Si5As2 in C2/m, (001) face | ML-r2SCAN | VBM depth below vacuum: 4.98 eV
Cu2MnZrS4 (copper manganese zirconium sulfide) in I-42m, (001) face | ML-r2SCAN | VBM depth below vacuum: 5.77 eV
Ge2Pb4S7 in P1, (01-1) face | ML-r2SCAN+rVV10 | VBM depth below vacuum: 5.26 eV
MgTiN2 in P2/c, (10-1) surface | ML-r2SCAN | VBM depth below vacuum: 4.37 eV
scandium tantalate (ScTaO4) in I41, (110) face | ML-r2SCAN | VBM depth below vacuum: 7.67 eV
C22H18O8 in P-1, (-111) face | ML-r2SCAN+rVV10 | VBM depth below vacuum: 5.73 eV
Ca7MgZn8O16 (calcium magnesium zinc oxide) in Pmn21, (100) face | ML-PBEsol | VBM depth below vacuum: 5.07 eV
ScGaS3 in I41/amd, (001) surface | ML-r2SCAN+rVV10 | VBM depth below vacuum: 6.30 eV
gadolinium scandate (GdScO3) in Pnma, (121) face | ML-r2SCAN | VBM depth below vacuum: 6.28 eV
BaCaMnTe3 (barium calcium manganese telluride) in Cmcm, (111) face | ML-r2SCAN+rVV10 | VBM depth below vacuum: 4.60 eV
lithium molybdate (Li2MoO4) in Fd-3m, (100) face | ML-r2SCAN | VBM depth below vacuum: 7.61 eV
Rb4Au3Br (rubidium gold bromide) in P4/mmm, (102) face | ML-r2SCAN | VBM depth below vacuum: 3.61 eV
aluminum niobate (AlNbO4) in P2/c, (010) face | ML-r2SCAN | VBM depth below vacuum: 7.53 eV
lead titanate (PbTiO3) in P2/c, (010) face | ML-r2SCAN | VBM depth below vacuum: 5.55 eV
RbK2Br3 (rubidium potassium bromide) in P-3m1, (11-20) face | ML-r2SCAN+rVV10 | VBM depth below vacuum: 6.07 eV
Cs2CaH4 (cesium calcium hydride) in I4/mmm, (001) face | ML-r2SCAN+rVV10 | VBM depth below vacuum: 3.84 eV
Ba2PtN2 (barium platinum nitride) in P42/mbc, (101) face | ML-r2SCAN | VBM depth below vacuum: 1.83 eV
TlI in Fm-3m, (100) surface | ML-r2SCAN+rVV10 | VBM depth below vacuum: 5.54 eV
Rb2MoO4 in C2/m, (010) surface | ML-r2SCAN | VBM depth below vacuum: 6.36 eV
Pb2ZrO5 (lead zirconium oxide) in P21/c, (010) face | ML-r2SCAN | VBM depth below vacuum: 5.94 eV
K2PbHfO6 (potassium lead hafnium oxide) in Fm-3m, (331) face | ML-r2SCAN | VBM depth below vacuum: 5.63 eV
Nd7AlO4Se8 in Pbam, (010) surface | ML-r2SCAN (remark: 4f levels left out) | VBM depth below vacuum: 5.67 eV
Ag2PbV2O7 (silver lead vanadium oxide) in R-3c, (10-10) face | ML-r2SCAN | VBM depth below vacuum: 6.55 eV
BaSrZr5N8 in P21/c, (10-1) surface | ML-r2SCAN | VBM depth below vacuum: 3.20 eV
silver tungstate (Ag2WO4) in Fd-3m, (110) face | ML-r2SCAN | VBM depth below vacuum: 6.11 eV
Ca2MgAs2 (calcium magnesium arsenide) in Ibam, (010) face | ML-r2SCAN+rVV10 | VBM depth below vacuum: 3.70 eV
TlMoCl6 (thallium molybdenum chloride) in P-1, (001) face | ML-r2SCAN+U+rVV10 | VBM depth below vacuum: 6.97 eV
MnBe2P2 (manganese beryllium phosphide) in P-3m1, (01-12) face | ML-r2SCAN | VBM depth below vacuum: 4.62 eV
Ga4Hf3O12 (gallium hafnium oxide) in P4/nbm, (221) face | ML-r2SCAN | VBM depth below vacuum: 6.99 eV
YSc3Te6 (yttrium scandium telluride) in P21/m, (30-1) face | ML-r2SCAN+rVV10 | VBM depth below vacuum: 5.37 eV
LiLaGeS4 in P4/nnc, (110) surface | ML-r2SCAN+rVV10 | VBM depth below vacuum: 5.93 eV
K4Be2SnP4 (potassium beryllium tin phosphide) in R-3m, (0001) face | ML-r2SCAN+rVV10 | VBM depth below vacuum: 2.05 eV